Be(0001) deposited on ZnO(11−20) was studied in ML-r2SCAN+rVV10 (remark: this method failed a lab check), where its ideal work of separation equals 1.60 J/m².